Properties predicted by machine learning for known or invented materials (not first-principles results):

β-Y₂O₃/β-(AlₓIn₁₋ₓ)₂O₃ (x = 0.75), (010) orientation, at the in-plane lattice constant of β-Al₀.₅Ga₁.₅O₃ by an ML model of a dielectric-dependent hybrid + spin-orbit coupling (remark: this method failed a lab check) => Ev(first layer) - Ev(second layer) 0.34 eV
Ba0.5Ca0.5Zr0.5Hf0.5O3/PbHfO3 on KTaO3(001) by an ML model of a dielectric-dependent hybrid + spin-orbit coupling (remark: this method failed a lab check) => Ev(first layer) - Ev(second layer) -1.14 eV
β-Al₀.₇₅In₀.₅Ga₀.₇₅O₃/β-Al₀.₂₅In₀.₂₅Ga₁.₅O₃, (010) orientation, at the in-plane lattice constant of β-Ga₂O₃ by an ML model of a dielectric-dependent hybrid + spin-orbit coupling (remark: this method failed a lab check) => Ev(first layer) - Ev(second layer) 0.03 eV
PbTiO₃/PbSnO₃, (001) orientation, at the in-plane lattice constant of PbSnO₃ by an ML model of a dielectric-dependent hybrid + spin-orbit coupling (remark: this method failed a lab check) => Ev(first layer) - Ev(second layer) 0.48 eV